Neural-network predictions for materials that may not exist:

Crystal  Symmetry  Case  Theory  Remark  Result
CuBeGaSe3  P21, #4  neutral copper vacancy (V_Cu), in the copper-rich limit  ML-r2SCAN+rVV10  -  energy of formation 0.30 eV
Cu2Bi3I2  R-3m, #166  -  ML-r²SCAN  -  estimated bandgap 0.00 eV
non-crystalline Ge39Te12S49 (at.%)  -  -  ML-r2SCAN+rVV10  a learned potential made the glass  E-modulus 23.3 GPa
Pr3ReO8  P42nm, #102  (110) surface plane, from the bulk band edges  ML-HSE06  4f levels left out  ionization potential (IP) 6.54 eV